# Approximate values from a learned model for materials that may not exist (not calculations)

Pb5Ga6O14 (Cmc21), interstitial Pb, in the growth that favours it most by ML-r²SCAN with HSE06 band edges (remark: further charges may be stable) → formation energy with the Fermi level at midgap 1.7 eV